Neural-network predictions for real and hypothetical materials.

[ML-r²SCAN] FeRb₃H₅ (I4/mcm): estimated least direct gap = 1.86 eV
[ML-r2SCAN+U] Mo₃Mn₄K₅O₁₅ (P222): estimated least direct gap = 2.17 eV
[ML-HSE] Ag₃Na₂RbAs₂ (R3̄m): estimated least direct gap = 0.99 eV
[ML-r²SCAN] GaFeAc₂O₆ (R32): estimated least direct gap = 1.98 eV
[ML-HSE] RbGeSbBr₆ (P312): estimated least direct gap = 3.37 eV
[ML-HSE] YBiO2Se (P21/m): estimated least direct gap = 3.29 eV
[ML-GGA-PBEsol] NiNb₃Ti₂NaRb₂O₁₄ (P1): estimated least direct gap = 1.70 eV
[ML-HSE] Ti(OH)4 (Fdd2): estimated least direct gap = 5.18 eV